Rough figures, taken from calculations and perturbed at random

* diamond (C), S on C's site next to a vacancy of C: approximate HSE06 transition level for 0/-1 relative to the VBM 3.46 eV
* w-AlN, magnesium in place of one aluminum atom beside calcium substituting for aluminum: approximate HSE06 0/-1 level relative to the VBM 1.2 eV
* HfZrO4 in Pc, extra H atom between lattice sites with the La-on-Hf substitution as its nearest neighbour, an ordered alloy: approximate HSE06 0/-2 charge-state transition energy above the VBM 3.5 eV
* monoclinic ZrO2 in P21/c, substitutional Ca on the Zr site next to substitutional F on the O site: approximate HSE06 (remark: the host may rearrange around Ca_Zr–F_O(+1)) energy of the +1/-1 transition above the valence band top 1.02 eV
* crystalline InGaZnO4, with Ga and Zn ordered in rows, Li on Zn's site next to Si on Ga's site: approximate HSE06 +1/0 ionization level above the VBM -0.12 eV
* c-Si, substitutional P on the Si sublattice next to an extra, interstitial Si atom: approximate HSE06 (remark: P_Si–Si_i(0) has rearranged away from the named sites; P_Si–Si_i(-1) has rearranged away from the named sites) thermodynamic charge transition level (0/-1) from the valence band 0.73 eV
* α-quartz SiO2, C-on-O substitution in the first coordination shell of a single Na interstitial: approximate HSE06 (remark: C_O–Na_i(+3) may not be converged; C_O–Na_i(+2) may not be converged; the host may rearrange around C_O–Na_i(+3)) location of ε(+3/+2) above the valence band edge 0.68 eV
* rock-salt MgO, Al_Mg-V_Mg complex: approximate HSE06 E(0/-1) − E_VBM 0.81 eV
* monoclinic HfO2 in P21/c, Nb on Hf's site next to Sr on Hf's site: approximate HSE06 (remark: the host may rearrange around Nb_Hf–Sr_Hf(+1)) transition level above valence band (+1/-1) 1.43 eV
* cassiterite (SnO2), F substituting for O next to a missing Sn atom: approximate HSE06 (remark: the host may rearrange around F_O–v_Sn(0); F_O–v_Sn can rearrange into a lower defect) position of the 0/-2 level above the VBM 2.05 eV
* α-Al2O3, Cu at an interstitial site as a nearest neighbour of C on the O sublattice: approximate HSE06 (remark: C_O–Cu_i(+8) may not be converged; C_O–Cu_i(+7) may not be converged; the host may rearrange around C_O–Cu_i(+7); a level of C_O–Cu_i may be missing) ε(+8/+7) above the valence band maximum -0.43 eV
* 4H-SiC in P63mc, nearest-neighbour configuration of C on the Si sublattice and a single Sc atom replacing Si: approximate HSE06 (0/-1) level measured from the valence band maximum 0.79 eV
* wurtzite GaN in P63mc, nearest-neighbor pair of a F interstitial and C replacing a Ga atom: approximate HSE06 (remark: C_Ga–F_i can rearrange into a lower defect) thermodynamic charge transition level (+1/0) from the valence band 1.08 eV